Estimates, from a fitted model

For each compound: ML-estimated average volume per atom [Å³]; ML-estimated modulus of rigidity [GPa]; ML-estimated thermal conductivity [W/(m K)]
C5Cl4Na2O2: 18.1 6.1 1.5
Rb3V2Se11: 29 7.8 0.65
Ba6Co23: 17.0 28.2 10
Mg3NbCu: 18.7 37.8 18
Sr3YbRu2O9: 13.1 52 2.4
Eu2K7B15CaO30: 13.6 24.2 3.1
YTl2Ge2: 24 23.1 16
CeS0.95Se0.05: 24 45.2 7.1
Ba3Sr8Mn3P17: 25 31.4 1.1
Ba3La4O8: 19.1 38.4 2.1
C6O2BIBr2: 21 5.8 2.2
RbGa5H5: 17.1 17.2 2.1
Te4Si13Se2O12 (P-1): 21 17.4 3.4
SbHg4Se6: 27 13.5 0.47
CsTmS2O8: 15.6 19.2 1.8
Ag2LiLaB2O6: 12.7 29.8 1.3
CsGeS4Tb: 27 14.0 1.0
KYbMnS4: 24 16.0 1.5
ZnFe: 13.0 52 41
Na4RuN6O12: 12.8 12.1 1.6
PrNdS3: 24 36.1 1.4
K3As5O9: 18.2 11.2 2.0
ordered Na3SCl0.5Br0.5O4: 15.7 17.4 1.4
Ca4Br6O19 (P3): 15.6 17.0 1.8